amorphous SiO2/HfO2 with an oxide layer of 75% Ce and 25% Te / ML-r²SCAN (remark: a learned potential made the glass; this method failed a lab check; the HfO2 is largely crystalline) / threshold voltage shift ΔVth -0.56 V
amorphous SiO2/HfO2 with a mixed-oxide dipole layer (75% W, 25% Nb) / ML-r²SCAN (remark: a learned potential made the glass; this method failed a lab check; the HfO2 is largely crystalline) / threshold voltage shift ΔVth -0.20 V
amorphous SiO2/HfO2 with an oxide layer of 75% Y and 25% Pm / ML-r²SCAN (remark: a learned potential made the glass; this method failed a lab check; the HfO2 is largely crystalline) / threshold voltage shift ΔVth -0.44 V
amorphous SiO2/HfO2 with a mixed-oxide dipole layer (75% Lu, 25% V) / ML-r²SCAN (remark: a learned potential made the glass; this method failed a lab check; the HfO2 is largely crystalline) / threshold voltage shift ΔVth -0.17 V